Machine-learning estimates, not calculations

Formula, Functional, Remark, Result
α2-Ti3Al(10-10)/tetragonal Nb5Te4(110) interface, surrogate r²SCAN+rVV10, -, ideal work of separation (W_sep) 2.45 J/m^2
monoclinic PbTi3O7(100)/cubic SiGe(110) interface, surrogate r²SCAN+rVV10, -, ideal work of separation (W_sep) 1.33 J/m^2
AgMg(110) on a β-gallia-structured Ga2O3(010) substrate, surrogate r²SCAN+rVV10, this method failed a lab check: a work of adhesion's change between two substrates, separation work 2.29 J/m^2
tetragonal YSi2(103)/tetragonal SmSF(001) interface, surrogate r²SCAN+rVV10, this method failed a lab check: work of separation, ideal work of separation (W_sep) 0.83 J/m^2
P63/mmc Ti2AlC(0001) on I4/m Ta4N5(100), surrogate r²SCAN+rVV10, -, ideal work of separation (W_sep) 4.16 J/m^2
cubic YSb(100)/hexagonal La(0001) interface, surrogate r²SCAN+rVV10, -, ideal work of separation (W_sep) 1.57 J/m^2
I-4 Ni3P(101) on I4/mcm Ta2Ni(110), surrogate r²SCAN+rVV10, -, ideal work of separation (W_sep) 4.87 J/m^2
hexagonal Hf(0001)/tetragonal V5Si3(110) interface, surrogate r²SCAN+rVV10, -, ideal work of separation (W_sep) 4.31 J/m^2